According to ML-HSE06 + SOC, the InGaSb (In content 31.25%)/In$_{0.1875}$Al$_{0.4375}$Ga$_{0.375}$P heterojunction (substrate: GaAs(001)) (remark: this method failed a lab check) has a CBM of In$_{0.1875}$Al$_{0.4375}$Ga$_{0.375}$P relative to In$_{0.3125}$Ga$_{0.6875}$Sb of 0.11 eV. According to ML-HSE06 + SOC, the AlGaP (Al content 25%)/In$_{0.1875}$Al$_{0.3125}$Ga$_{0.5}$P heterojunction (substrate: AlP(110)) (remark: this method failed a lab check) has a CBM of In$_{0.1875}$Al$_{0.3125}$Ga$_{0.5}$P relative to Al$_{0.25}$Ga$_{0.75}$P of -0.17 eV. At the ML-HSE06 + SOC level, the In$_{0.375}$Ga$_{0.625}$As$_{0.8125}$Sb$_{0.1875}$/InAlAs (In content 43.75%) heterojunction (substrate: InP(001)) (remark: this method failed a lab check) shows a CBM of In$_{0.4375}$Al$_{0.5625}$As relative to In$_{0.375}$Ga$_{0.625}$As$_{0.8125}$Sb$_{0.1875}$ of 0.52 eV. At the ML-HSE06 + SOC level, the InGaAs (In content 43.75%)/AlGaAs (Al content 87.5%) heterojunction (substrate: InP(001)) (remark: this method failed a lab check) shows a CBM of Al$_{0.875}$Ga$_{0.125}$As relative to In$_{0.4375}$Ga$_{0.5625}$As of 0.63 eV. According to ML-HSE06 + SOC, GaN/In0.0625Al0.9375N on GaN(10−10) (remark: this method failed a lab check) has a CBM of In$_{0.0625}$Al$_{0.9375}$N relative to GaN of 0.81 eV. At the ML-HSE06 + SOC level, the Al$_{0.0625}$Ga$_{0.9375}$As$_{0.75}$P$_{0.25}$/gallium arsenide heterojunction (substrate: GaAs(001)) (remark: this method failed a lab check) shows a CBM of GaAs relative to Al$_{0.0625}$Ga$_{0.9375}$As$_{0.75}$P$_{0.25}$ of -0.16 eV. At the ML-HSE06 + SOC level, the GaAsSb (Sb content 75%)/aluminum antimonide heterojunction (substrate: AlAs$_{0.125}$Sb$_{0.875}$(001)) (remark: this method failed a lab check) shows a CBM of AlSb relative to GaAs$_{0.25}$Sb$_{0.75}$ of 0.72 eV. According to ML-HSE06 + SOC, the InGaAs (In content 18.75%)/GaPSb (Sb content 37.5%) heterojunction (substrate: In$_{0.5625}$Al$_{0.4375}$P(001)) (remark: this method failed a lab check) has a CBM of GaP$_{0.625}$Sb$_{0.375}$ relative to In$_{0.1875}$Ga$_{0.8125}$As of 0.58 eV. According to ML-HSE06 + SOC, the In$_{0.25}$Ga$_{0.75}$As$_{0.6875}$Sb$_{0.3125}$/In$_{0.75}$Al$_{0.25}$As$_{0.9375}$P$_{0.0625}$ heterojunction (substrate: AlAs$_{0.6875}$Sb$_{0.3125}$(001)) (remark: this method failed a lab check) has a CBM of In$_{0.75}$Al$_{0.25}$As$_{0.9375}$P$_{0.0625}$ relative to In$_{0.25}$Ga$_{0.75}$As$_{0.6875}$Sb$_{0.3125}$ of -0.04 eV. At the ML-HSE06 + SOC level, the AlGaSb (Al content 37.5%)/Cd$_{0.3125}$Mg$_{0.6875}$S$_{0.4375}$Se$_{0.5625}$ heterojunction (substrate: InP(001)) (remark: this method failed a lab check) shows a CBM of Cd$_{0.3125}$Mg$_{0.6875}$S$_{0.4375}$Se$_{0.5625}$ relative to Al$_{0.375}$Ga$_{0.625}$Sb of -0.40 eV. At the ML-HSE06 + SOC level, the GaAsSb (Sb content 12.5%)/AlAsP (P content 50%) heterojunction (substrate: Al$_{0.375}$Ga$_{0.625}$P(001)) (remark: this method failed a lab check) shows a CBM of AlAs$_{0.5}$P$_{0.5}$ relative to GaAs$_{0.875}$Sb$_{0.125}$ of -0.39 eV. According to ML-HSE06 + SOC, the SiGe (Ge content 3.125%)/silicon heterojunction (substrate: Si$_{0.25}$Ge$_{0.75}$(001)) (remark: this method failed a lab check) has a CBM of Si relative to Si$_{0.96875}$Ge$_{0.03125}$ of -0.02 eV. At the ML-HSE06 + SOC level, CdSe/Zn0.9375Cd0.0625Te on InAs0.9375Sb0.0625(110) (remark: this method failed a lab check) shows a CBM of Zn$_{0.9375}$Cd$_{0.0625}$Te relative to CdSe of 1.32 eV. At the ML-HSE06 + SOC level, the aluminum arsenide/InGaSb (In content 18.75%) heterojunction (substrate: InP(110)) (remark: this method failed a lab check) shows a CBM of In$_{0.1875}$Ga$_{0.8125}$Sb relative to AlAs of -0.09 eV. According to ML-HSE06 + SOC, InAs0.875P0.125/In0.1875Al0.75Ga0.0625As0.9375Sb0.0625 on InP(001) (remark: this method failed a lab check) has a CBM of In$_{0.1875}$Al$_{0.75}$Ga$_{0.0625}$As$_{0.9375}$Sb$_{0.0625}$ relative to InAs$_{0.875}$P$_{0.125}$ of 0.93 eV. At the ML-HSE06 + SOC level, the cadmium selenide/Hg$_{0.625}$Cd$_{0.375}$S$_{0.875}$Se$_{0.125}$ heterojunction (substrate: MgS$_{0.3125}$Te$_{0.6875}$(001)) (remark: this method failed a lab check) shows a CBM of Hg$_{0.625}$Cd$_{0.375}$S$_{0.875}$Se$_{0.125}$ relative to CdSe of -0.62 eV. According to ML-HSE06 + SOC, the AlGaN (Al content 25%)/MgZnO (Mg content 12.5%) heterojunction (substrate: ZnO(10$\bar{1}$0)) (remark: this method failed a lab check) has a CBM of Mg$_{0.125}$Zn$_{0.875}$O relative to Al$_{0.25}$Ga$_{0.75}$N of -0.39 eV. At the ML-HSE06 + SOC level, the SiGe (Ge content 96.875%)/InGaP (In content 43.75%) heterojunction (substrate: Si$_{0.25}$Ge$_{0.75}$(110)) (remark: this method failed a lab check) shows a CBM of In$_{0.4375}$Ga$_{0.5625}$P relative to Si$_{0.03125}$Ge$_{0.96875}$ of 0.24 eV. At the ML-HSE06 + SOC level, InAs0.6875P0.3125/Hg0.1875Cd0.8125S on InAs(001) (remark: this method failed a lab check) shows a CBM of Hg$_{0.1875}$Cd$_{0.8125}$S relative to InAs$_{0.6875}$P$_{0.3125}$ of 0.07 eV. At the ML-HSE06 + SOC level, the AlGaAs (Al content 68.75%)/SiGe (Ge content 81.25%) heterojunction (substrate: Si$_{0.6875}$Ge$_{0.3125}$(001)) (remark: this method failed a lab check) shows a CBM of Si$_{0.1875}$Ge$_{0.8125}$ relative to Al$_{0.6875}$Ga$_{0.3125}$As of 0.01 eV. According to ML-HSE06 + SOC, In0.25Ga0.75N/In0.1875Al0.8125N on GaN(10−10) (remark: this method failed a lab check) has a CBM of In$_{0.1875}$Al$_{0.8125}$N relative to In$_{0.25}$Ga$_{0.75}$N of 0.86 eV. At the ML-HSE06 + SOC level, In0.5625Ga0.4375P/Al0.625Ga0.375As on GaAs(001) (remark: this method failed a lab check) shows a CBM of Al$_{0.625}$Ga$_{0.375}$As relative to In$_{0.5625}$Ga$_{0.4375}$P of 0.21 eV. At the ML-HSE06 + SOC level, the MgS$_{0.4375}$Se$_{0.3125}$Te$_{0.25}$/AlGaAs (Al content 37.5%) heterojunction (substrate: InP(001)) (remark: this method failed a lab check) shows a CBM of Al$_{0.375}$Ga$_{0.625}$As relative to MgS$_{0.4375}$Se$_{0.3125}$Te$_{0.25}$ of -0.44 eV. At the ML-HSE06 + SOC level, GaAs0.625P0.375/Zn0.75Cd0.25S on GaAs(001) (remark: this method failed a lab check) shows a CBM of Zn$_{0.75}$Cd$_{0.25}$S relative to GaAs$_{0.625}$P$_{0.375}$ of -0.23 eV.